A fitted model's guesses for real and hypothetical materials (not calculations).

When Sn3Cu3Ba6SbTe16 (No. 161) (temperature: 300) is calculated with ML-r2SCAN, the mean lattice thermal conductivity with one isotope of each element at 300 K by the Boltzmann equation in r2SCAN is 0.37 W/(m K).
When Al4ZnNi5 (No. 123) is calculated with ML-r2SCAN, the resistivity at 300 K is 7.9 μΩ cm.
When a MgSSe (68.75% Se)/In0.5625Ga0.4375As0.875P0.125 heterostructure, (001) orientation, at the in-plane lattice constant of GaSb is calculated with ML-HSE06+SOC (remark: this method failed a lab check), the hole barrier from the first layer into the second is -1.79 eV.
We ran ML-r2SCAN on Mo2CeSi2O(001) (No. 123) and found that its adsorption energy of O by r2SCAN is -1.69 eV.